Rough figures, taken from calculations and perturbed at random.

The (3+/2+) triple donor level below the conduction band that approximate DFT-HSE06 assigns to a complex of an aluminum vacancy and yttrium on the aluminum site in α-aluminum oxide (remark: the host may rearrange around Y_Al–v_Al(+3); Y_Al–v_Al(+2) can rearrange into a lower defect; the host may rearrange around Y_Al–v_Al(+2); Y_Al–v_Al can rearrange into a lower defect) is 8.06 eV.
The approximate DFT-r2SCAN data give the intergranular segregation free energy for iridium containing dissolved germanium at 600 kelvin as about -0.9 eV.
Within approximate DFT-HSE06, the pairing energy (isolated defects minus complex) for Hf_Ga^+ + Si_Ga^+ -> (Hf_Ga–Si_Ga)^2+ for a complex of silicon on the gallium site and hafnium on the gallium site in β-gallium(III) oxide (C2/m) comes to about -0.16 eV.
Here the maximum saddle-point energy of jumps in which the solute moves for diffusion of the Hf_Ti-V_Ti complex in anatase titanium dioxide (4- charge state) (remark: The r2SCAN search in 216 sites also met a path whose top is at only about 2.3 eV) is given by approximate DFT-r2SCAN as about 2.88 eV.
The approximate DFT-HSE06 data give the 3D migration barrier for interstitial cobalt diffusion in bixbyite scandia (3+ charge state) (remark: r2SCAN's barrier changed by -0.30 eV from the smaller supercell to the larger, so it may not be converged in the cell's size; At the highest saddle the closed shell isn't the lowest electronic state; If the spin changes on the way, to 2 unpaired electrons, the barrier in r2SCAN in the smaller cell could be as low as 2.16 eV; If the spin changes on the way, to 4 unpaired electrons, the barrier in r2SCAN could be as low as 2.07 eV; If the spin changes on the way, to 4 unpaired electrons, the barrier in HSE06 could be as low as 1.94 eV) as 2.8 eV.
The approximate r²SCAN+rVV10 work of separation per unit area for P-1 HfZrO4(001) [baddeleyite (001)] on Fm-3m BaF2(111) is 0.8 J/m².
For a system consisting of F on O's site next to interstitial H in monoclinic HfO2 (P21/c), the approximate DFT-r2SCAN (0/2-) transition level above the valence band is 4.80 eV.
Going by approximate DFT-r2SCAN, the monovacancy formation energy for diffusion of the Ga_Ag-V_Ag complex in fcc silver should be 1.20 eV.
At the approximate DFT-r2SCAN level, the minimum computed energy of the pair at 3.73 Å relative to the pair at its shortest separation (total charge 0) for a complex of an oxygen vacancy and barium on the hafnium site in monoclinic hafnia (P21/c) is about 2.59 eV.
For the Al-on-Si defect in atomic layer 3 (site 1, next to 4 Si atoms) of the Si/amorphous Ti0.50Si0.50 junction, sample 11, approximate r²SCAN (VASP, relaxed) gives the electron barrier height shift as 0.1 eV.
Note on Rh (111)/HfO2 (001) (baddeleyite type): Ec − EF at the interface with approximate r²SCAN+rVV10 with HSE06 band edges is about 2.23 eV.
Turning to the interface between largely disordered Sc3Ni and a-Al2O3, with 7 O/nm² at the interface (remark: a learned potential made the glass), the approximate DFT-r2SCAN work of separation W_sep without relaxation amounts to 3.34 J/m².
Turning to a complex of zirconium on the hafnium site and aluminum on the hafnium site in baddeleyite-type hafnia, the approximate DFT-HSE06 pairing energy (isolated defects minus complex) for neutral defects amounts to 0.35 eV.
